LiTaWO6 (R3)
functional: ML-r2SCAN meta-GGA
reflectance in the transparent region below the gap: 0.146